Cd6AsP2O15 (Cm), (010) surface
functional: ML-DFT (r2SCAN)
adsorption energy of H2O by r2SCAN: -1.14 eV

ZrIn (100) (P2_13)
functional: ML-BEEF-vdW, on RPBE's structures
adsorption energy of OH by BEEF-vdW: -1.55 eV

BaCu3O2 (100) (Pnma)
functional: an ML model of the study of adsorption in HSE06 (starting from r²SCAN's structures)
adsorption energy of S by HSE06: -1.11 eV

Gd(SH)S (001) (P2_1/m)
functional: ML-DFT (r2SCAN)
adsorption energy of CO by r2SCAN: -0.34 eV

Pt2OGe (111) (P4/mmm)
functional: ML-RPBE
adsorption energy of H by RPBE: -0.45 eV

NiNbO4 (110) (I4_1md)
functional: an ML model of the study of adsorption in HSE06+D4 (starting from r²SCAN's structures)
adsorption energy of H by HSE06+D4: -2.40 eV

Y2Cr3S12 (-113) (P-1)
functional: an ML model of the study of adsorption in HSE06+D4 (starting from r²SCAN's structures)
adsorption energy of OH by HSE06+D4: 0.13 eV

ordered Pt3In0.5Al0.5 (101) (P4/mmm)
functional: ML-DFT (r2SCAN)
adsorption energy of F by r2SCAN: -0.72 eV

Mg3Pd2Zn2Ga4 (01-11) (P-3m1)
functional: ML-RPBE
adsorption energy of OH by RPBE: -0.94 eV

WCr4As4 (100) (I4/m)
functional: ML-RPBE
adsorption energy of CO by RPBE: -1.24 eV

TaGaAl (010) (Cmcm)
functional: ML-DFT (r2SCAN)
adsorption energy of S by r2SCAN: -1.78 eV

UGeS4 (101) (I4_1/a)
functional: ML-RPBE
adsorption energy of N by RPBE: 1.16 eV

Fe2ReGa (102) (P4/mmm)
functional: ML-DFT (r2SCAN)
adsorption energy of H by r2SCAN: -0.90 eV

MgRh2Si (111) (Fm-3m)
functional: ML-RPBE
adsorption energy of H by RPBE: -0.46 eV

CaGaTaO5 (101) (C2/c)
functional: ML-RPBE
adsorption energy of H by RPBE: 0.54 eV

BiCu3Se4 (230) (Pmn2_1)
functional: an ML model of the study of adsorption in HSE06+D4 (starting from r²SCAN's structures)
adsorption energy of H by HSE06+D4: -0.36 eV